Surrogate-model predictions

- hexagonal vanadium diboride (10-11) on orthorhombic indium monosulfide (100): estimated r²SCAN+rVV10 (remark: this method failed a lab check: work of separation) work of separation 0.98 J/m²
- cubic indium phosphide (110) on monoclinic Ga4GeO8(001): estimated r²SCAN+rVV10 work of separation 0.64 J/m²
- tetragonal TiGa3(001) on cubic cesium hexachloroplatinate (100): estimated r²SCAN+rVV10 (remark: this method failed a lab check: work of separation) work of separation 0.29 J/m²
- P42/mnm MoO2(001) on P4/nmm TmOI(001): estimated r²SCAN+rVV10 (remark: this method failed a lab check: work of separation) work of separation 0.63 J/m²
- monoclinic Nb2Se3(10-1) on orthorhombic iridium monosilicide (101): estimated r²SCAN+rVV10 work of separation 0.82 J/m²
- orthorhombic osmium diphosphide (001) on orthorhombic copper antimony disulfide (001): estimated r²SCAN+rVV10 work of separation 1.36 J/m²
- tetragonal Zr3Ge(100) on tetragonal AgLaOS(001): estimated r²SCAN+rVV10 (remark: this method failed a lab check: work of separation) work of separation 3.1 J/m²
- tetragonal Zr3Te(100) on cubic ZrRh3(100): estimated r²SCAN+rVV10 work of separation 4.22 J/m²
- tetragonal BaCu2O2(100) on aragonite-type lanthanum borate (011): estimated r²SCAN+rVV10 work of separation 1.38 J/m²
- B2 HoMg(100) on tetragonal lanthanum oxytelluride (101): estimated r²SCAN+rVV10 (remark: this method failed a lab check: work of separation) work of separation 1.33 J/m²
- Im-3m Mo(110) on Pmmm KAuO2(011): estimated r²SCAN+rVV10 (remark: this method failed a lab check: work of separation) work of separation 3.73 J/m²
- Fd-3m Mg2GeO4(110) on C2/m MgV2O6(001): estimated r²SCAN+rVV10 work of separation 1.07 J/m²
- Pnma MoO3(100) on F-43m BeTe(110): estimated r²SCAN+rVV10 work of separation 0.79 J/m²
- rhombohedral lanthanum aluminate (01-12) on tetragonal copper cadmium tin sulfide (001): estimated r²SCAN+rVV10 work of separation 1.11 J/m²
- hexagonal zirconium diboride (10-11) on pyrite-type palladium diantimonide (111): estimated r²SCAN+rVV10 work of separation 2.59 J/m²
- Pnma CaTiO3(001) on Fd-3m MgSc2S4(110): estimated r²SCAN+rVV10 work of separation 0.9 J/m²